{"formula": "Zr2GeCu3Al2", "sg": "P3m1, #156", "xc": "ML-r2SCAN meta-GGA", "elastic tensor component C33 [GPa]": 228}
{"formula": "Sr2YTaO6", "sg": "C2/m, #12", "xc": "ML-r2SCAN meta-GGA", "elastic tensor component C33 [GPa]": 265}
{"formula": "Cs2AgAu", "sg": "Amm2, #38", "xc": "ML-r2SCAN meta-GGA", "elastic tensor component C33 [GPa]": 23}
{"formula": "La6Zn8Ni22Ge5As9", "sg": "C2/m, #12", "xc": "ML-r2SCAN meta-GGA", "elastic tensor component C33 [GPa]": 197}
{"formula": "Pd2PtRh2W", "sg": "I41/acd, #142", "xc": "ML-r2SCAN meta-GGA", "elastic tensor component C33 [GPa]": 355}
{"formula": "Mg2Ba2P", "sg": "P4/mbm, #127", "xc": "ML-r2SCAN meta-GGA", "elastic tensor component C33 [GPa]": 47}
{"formula": "H7C8N5", "sg": "Amm2, #38", "xc": "ML-r2SCAN meta-GGA", "elastic tensor component C33 [GPa]": 28}
{"formula": "CoNi4Ti5", "sg": "P4/mmm", "xc": "ML-r2SCAN meta-GGA", "elastic tensor component C33 [GPa]": 232}
{"formula": "Tb3In4Ag7Pt6", "sg": "Pm, #6", "xc": "ML-r2SCAN meta-GGA", "elastic tensor component C33 [GPa]": 159}
{"formula": "Sr2NiIr3", "sg": "R-3m", "xc": "ML-r2SCAN meta-GGA", "elastic tensor component C33 [GPa]": 215}
{"formula": "Sb2O5", "sg": "C2/m, #12", "xc": "ML-r2SCAN meta-GGA", "elastic tensor component C33 [GPa]": 242}
{"formula": "Zn11In3", "sg": "Immm", "xc": "ML-r2SCAN meta-GGA", "elastic tensor component C33 [GPa]": 85}